Crystal, Space group, Method, Result
TiPd5In2, I4/mmm, ML-DFT (r2SCAN), interband part of Im ε(ω) at a photon energy of 1 eV 35.8
Yb3SnO, Pm-3m, ML-DFT (r2SCAN), "constant-volume specific heat (Cv, 298 K) 0.179 kJ/(kg K)"
TaV2Pd13S8, Fmm2, ML-r2SCAN+rVV10, E-modulus 101 GPa
Sr4MnIrPt8, P21/c, ML-DFT (r2SCAN), N(EF) 0.468 per eV per atom
SrLa3Co2Pd10O4, I4/m, ML-DFT (r2SCAN), density 8.94 g/cm³
HgZn2S3, Cc, ML-r2SCAN+rVV10 and r2SCAN, energy-harvesting figure of merit FOM_max 1.24 GPa
Hf6Sr6O, Fd-3m, ML-DFT (r2SCAN), √⟨v_F²⟩ 1.84 ×10⁵ m/s
GdCdB5O10, P321, ML-DFT (r2SCAN), largest phonon band gap 73 cm⁻¹